# Surrogate-model predictions

When the (010) surface of GdThCo8Ga2 [Pmm2, No. 25] is calculated with ML-r2SCAN, the E_vac − EF is 3.70 eV.